Estimates, from a fitted model

For each compound: ML-estimated dielectric constant; ML-estimated bandgap [eV]; ML-estimated dielectric constant ε_∞; ML-estimated formation enthalpy [eV/atom]
VNiAgS$_4$, 13.4 0.47 12 -0.59
Ba5Mn6As2O16, 14.2 2.84 3.7 -2.46
Li$_2$ZrSeO$_6$, 17.1 4.15 3.7 -2.22
MgSe2O7, 6.2 4.93 2.9 -1.27
Fm-3m Ba1.2Pb0.8TaInLa0.036O6.05, 66 3.27 5.0 -2.61
HoBiO$_3$, 32.1 2.92 5.1 -2.54
Ba$_2$NiPb$_2$O$_7$, 17.5 1.44 4.9 -1.81
Na$_2$NiTiO$_4$, 12.7 2.64 3.9 -2.32
Ca$_5$Cu$_2$As$_4$SO$_{20}$, 8.5 3.29 2.9 -2.20
LaYS3, 19.9 2.29 6.7 -2.42
Y$_4$HoVO$_{10}$, 17.1 2.87 4.0 -3.65
Ca$_2$ZnWO$_6$, 22.8 3.61 4.3 -2.72
YbFeNi2O5, 15.6 2.20 5.1 -2.05
orthorhombic RbV$_3$HgO$_9$ (#19), 12.1 2.36 3.9 -2.11
Ge$_{0.98}$Si$_{0.02}$O$_2$, 8.6 4.87 3.2 -1.97
Li$_3$N$_{0.96}$Sb$_{0.04}$, 10.0 2.14 5.1 -0.44
Ho3Y13O24, 12.2 5.56 3.6 -3.93
TbTiPO6, 15.8 3.53 3.8 -3.28
Ba$_2$InNbMo$_{0.019}$W$_{0.001}$O$_{6.06}$, 30.8 3.53 4.6 -2.94
Sr$_3$Nb$_2$ZnO$_9$, 45.6 3.83 4.4 -3.04
Eu$_2$CrO$_6$, 14.2 1.87 5.3 -2.78
SrHf$_{0.2}$Ti$_{0.8}$O$_3$, 205 3.28 5.1 -3.50
KIn3CuCl12, 5.8 2.83 3.0 -1.33
Fe$_2$O$_{12}$Y$_5$, 15.6 1.39 4.9 -3.15